Estimates for ideal, clean interfaces

P-6m2 MoC (10-11)/Cmc2$_1$ BaZnF$_4$ (110) stack
functional: ML-r2SCAN+rVV10
remark: this method failed a lab check: work of separation
work of separation (WoS): 1.64 J/m2

Pm-3m Ti$_3$AlN (110)/Cmcm Fe$_3$Al$_2$Si$_4$ (010) stack
functional: ML-r2SCAN+rVV10
work of separation (WoS): 4.25 J/m2

Cmcm SrSn (111)/I4/mmm Ca$_4$As$_2$O (001) stack
functional: ML-r2SCAN+rVV10
remark: this method failed a lab check: work of separation
work of separation (WoS): 0.63 J/m2

P6/mmm LaGa$_2$ (10-12)/Pnma LaYO$_3$ (100) stack
functional: ML-r2SCAN+rVV10
remark: this method failed a lab check: work of separation
work of separation (WoS): 1.16 J/m2

R3m InSe (0001)/P4/nmm Ba$_2$OTe (001) stack
functional: ML-r2SCAN+rVV10
work of separation (WoS): 0.29 J/m2

Pnnm NiSb2(110) on Im-3m Na(110)
functional: ML-r2SCAN+rVV10
work of separation (WoS): 1.3 J/m2

P4/mmm FeNi (101)/Pm-3m Ni$_3$Si (110) stack
functional: ML-r2SCAN+rVV10
work of separation (WoS): 4.38 J/m2

P-3m1 SnSe2(0001) on F-43m GaN(111)A
functional: ML-r2SCAN+rVV10
work of separation (WoS): 1.11 J/m2

Cmce CoGe$_2$ (110)/F-43m CdS (110) stack
functional: ML-r2SCAN+rVV10
remark: this method failed a lab check: work of separation
work of separation (WoS): 1.25 J/m2

R-3m KNdS$_2$ (10-11)/P-3m1 MgCl$_2$ (0001) stack
functional: ML-r2SCAN+rVV10
work of separation (WoS): 0.17 J/m2

Pnma Cr$_3$C$_2$ (101)/P6$_3$/mmc LaSeF (10-10) stack
functional: ML-r2SCAN+rVV10
remark: this method failed a lab check: work of separation
work of separation (WoS): 0.84 J/m2

Pm-3m LaB$_6$ (111)/Fm-3m CoSi$_2$ (111) stack
functional: ML-r2SCAN+rVV10
work of separation (WoS): 2.1 J/m2